Estimates, from a fitted model

For each compound: ML-estimated phonon thermal conductivity [W m⁻¹ K⁻¹]; ML-estimated formation enthalpy [eV/atom]; ML-estimated Vickers hardness [GPa]
Ba3.3Sr0.05La0.66Bi3: 0.78 -1.13 1.4
ZrCo0.8Ni0.2Bi: 5.8 -0.52 6.0
SrMg5As4: 4.1 -0.93 4.0
CdAl3: 4.6 0.04 1.2
GeSbTe3: 0.75 -0.13 1.1
Ba0.8Pr0.2ZnPd: 1.2 -0.56 2.9
SrTiNi2Sb2: 2.8 -0.74 4.3
Mg2CdSb2: 1.0 -0.36 1.2
SiBi2I: 1.3 -0.13 1.0
Na7Au5O6: 3.2 -1.01 2.1
Ni3Ge2Se2: 2.5 -0.32 3.6
Al0.77In0.23CuTe2: 4.1 -0.43 2.3
As2Co0.01Ni0.99: 11 -0.28 7.3
SnSi2As3: 5.2 -0.14 2.4
Dy21Ga6Bi2: 1.9 -0.52 2.6
ZrCo0.95Ir0.05Sb: 12 -0.80 7.8
Lu3O3N4: 10 -2.24 11
Be12Ru: 18 -0.14 13
Ca2Rh3S2: 4.2 -1.10 3.7
Rh4MnPSi2: 4.0 -0.75 6.9
MnCu2GeTe4: 2.6 -0.23 2.2
LaCuAs2: 3.9 -0.93 3.2
ZrPSe: 7.5 -1.32 5.6
K6TlBi4: 0.42 -0.47 0.9
CaZrScGaNi2: 4.3 -0.50 5.5
Si1.95As1.05W5: 6.0 -0.12 13
ZrCo0.64SbIr0.36: 10 -0.88 8
RbNa6Pr2Ag3S8: 1.2 -1.38 1.6
Al2Ni4Pd: 6.1 -0.52 5.7
Ni1.6464Pd0.0336Fe1.33P0.99: 3.6 -0.44 5.9
ZrNiSb0.97As0.03: 4.4 -0.77 5.9
SmNi0.624Bi2.08Co0.156: 1.1 -0.60 2.2